Estimates, from a fitted model

For each compound: ML-estimated CTE [10⁻⁶/K]; ML-estimated volume per atom [Å³]
Ti3PC = 9, 13.1
TbCr<sub>6</sub>Si<sub>2</sub> = 11, 14.2
Co<sub>2</sub>Ni<sub>16</sub>Os<sub>3</sub>Au<sub>3</sub> = 12, 12.1
NiSiSe<sub>3</sub> = 13, 21
Rb2As3Se6 = 30, 30
Ta<sub>0.9</sub>W<sub>0.1</sub> = 6.8, 17.9
Cd<sub>0.1</sub>Sn<sub>0.9</sub>As = 15, 25
Y2Bi17 = 19, 32
Cd<sub>3</sub>CrN<sub>4</sub> = 6.7, 14.2
Y6TeO12 = 9, 13.5
Hg<sub>2</sub>InSe<sub>4</sub> = 8, 28
Hf<sub>4</sub>Cr<sub>3</sub>Ga<sub>9</sub>Co<sub>3</sub>Ni<sub>3</sub> = 11, 14.6
Ce<sub>0.2</sub>Pr<sub>0.8</sub> = 10, 34
CrGaO<sub>3</sub> [Pna2<sub>1</sub>] = 8, 9.8
Na<sub>3</sub>Zn<sub>12</sub>Cr<sub>2</sub>P<sub>11</sub> = 15, 18.3
SrGdNiO<sub>4</sub> [I4/mmm] = 11, 12.6
Sb<sub>2</sub>WS<sub>6</sub> = 14, 23
Eu2Hf2O7 [Fm-3m] = 6.7, 13.3
Mn<sub>1.9</sub>Fe<sub>0.1</sub>In<sub>2</sub>O<sub>7</sub> = 8, 10.6
Ta<sub>0.9</sub>Nb<sub>0.1</sub>C<sub>0.98</sub> = 7.1, 11.0
Cs13H3C6N4 = 29, 32
Pd(SO3)2 = 18, 14.2
Hf<sub>0.92</sub>Ce<sub>0.08</sub>Se<sub>2</sub> = 12, 25
AlBiSeO<sub>6</sub> = 7.1, 11.9